Surrogate-model predictions

ML-HSE06 gives the complex formed by N at an interstitial site and vanadium at an interstitial site in hafnia (No. 29) a binding energy (positive if they attract) (N_i(-1) + vanadium_i(+2) → N_i–vanadium_i(+1)) of 1.13 eV.